Surrogate-model predictions for known or invented materials

We ran ML-r²SCAN+rVV10 on NiGeS in No. 198 (temperature: 300) and found that its r2SCAN-BTE orientationally averaged lattice thermal conductivity at room temperature in the isotopically pure limit is 21 W m-1 K-1.
When HgGa₄Sb₄S in No. 8 (temperature: 300) is calculated with ML-r²SCAN, the r2SCAN-BTE orientationally averaged lattice thermal conductivity at room temperature in the isotopically pure limit is 3.0 W m-1 K-1.
We ran ML-r²SCAN+U on orthorhombic GdVO₃ (T/K = 300) and found that its isotopically pure lattice thermal conductivity is 7 W m-1 K-1.
We ran ML-r²SCAN on Ho₂Cu(SeO₄)₂(OH)₄ in No. 14 (T/K = 300) and found that its isotopically pure lattice thermal conductivity is 2.4 W m-1 K-1.
We ran ML-r²SCAN on ZnAl2GeN4 in I-42m (at 300 K) and found that its isotopically pure lattice thermal conductivity is 85 W m-1 K-1.
We ran ML-r²SCAN on DyCrO₄F in No. 14 (T/K = 300) and found that its isotopically pure lattice thermal conductivity is 2.2 W m-1 K-1.
We ran ML-r²SCAN on MgCdSiO₄·H₂O in No. 9 (T/K = 300) and found that its isotopically pure lattice thermal conductivity is 5 W m-1 K-1.
We ran ML-r²SCAN on hafnium germanate (HfGeO₄) in No. 141 and found that its r2SCAN-BTE orientationally averaged lattice thermal conductivity at room temperature in the isotopically pure limit is 13 W m-1 K-1.
We ran ML-r²SCAN on MgSnP₁₄ in No. 62 (T/K = 300) and found that its isotopically pure lattice thermal conductivity is 3 W m-1 K-1.
When Sr2Sn2AsP3 in C2 is calculated with ML-r²SCAN+rVV10, the r2SCAN-BTE orientationally averaged lattice thermal conductivity at room temperature in the isotopically pure limit is 1.0 W m-1 K-1.
We ran ML-r²SCAN on ZrSc₄RuO₁₀ in No. 42 (T/K = 300) and found that its isotopically pure lattice thermal conductivity is 7 W m-1 K-1.
When La4O4Se3 in Amm2 (at 300 K) is calculated with ML-r²SCAN, the isotopically pure lattice thermal conductivity is 5 W m-1 K-1.
When Bi2ZnO4 in P21/c (at 300 K) is calculated with ML-r²SCAN+rVV10, the isotopically pure lattice thermal conductivity is 2.0 W m-1 K-1.
When PrAl₂BiO₈ in No. 143 (temperature: 300) is calculated with ML-r²SCAN, the r2SCAN-BTE orientationally averaged lattice thermal conductivity at room temperature in the isotopically pure limit is 5 W m-1 K-1.
We ran ML-r²SCAN+rVV10 on Mo₂Se₃O in No. 187 (T/K = 300) and found that its isotopically pure lattice thermal conductivity is 46 W m-1 K-1.
We ran ML-r²SCAN on YGa₃O₆ in No. 5 (T/K = 300) and found that its isotopically pure lattice thermal conductivity is 5 W m-1 K-1.
When C₂₀H₃₄N₂NiO₁₀ in No. 2 (T/K = 300) is calculated with ML-r²SCAN+rVV10, the isotopically pure lattice thermal conductivity is 1.8 W m-1 K-1.
We ran ML-r²SCAN+rVV10 on Hf2Se3S3 in Pm (at 300 K) and found that its isotopically pure lattice thermal conductivity is 9 W m-1 K-1.
When RbGa3SnP4 in P3m1 is calculated with ML-r²SCAN+rVV10, the r2SCAN-BTE orientationally averaged lattice thermal conductivity at room temperature in the isotopically pure limit is 9 W m-1 K-1.
When HfZr₂Ni₄Sb₄ in No. 121 (T/K = 300) is calculated with ML-r²SCAN, the isotopically pure lattice thermal conductivity is 8 W m-1 K-1.
We ran ML-r²SCAN on aluminium titanate (Al₂TiO₅) in No. 15 (T/K = 300) and found that its isotopically pure lattice thermal conductivity is 9 W m-1 K-1.
We ran ML-r²SCAN+rVV10 on Mg₂HgZnSe₄ in No. 12 and found that its r2SCAN-BTE orientationally averaged lattice thermal conductivity at room temperature in the isotopically pure limit is 1.9 W m-1 K-1.
We ran ML-r²SCAN on LiBaPb₂F₁₁ in No. 87 (T/K = 300) and found that its isotopically pure lattice thermal conductivity is 1.2 W m-1 K-1.
We ran ML-r²SCAN on Ba₅In₄Te₄S₇ in No. 44 and found that its r2SCAN-BTE orientationally averaged lattice thermal conductivity at room temperature in the isotopically pure limit is 1.2 W m-1 K-1.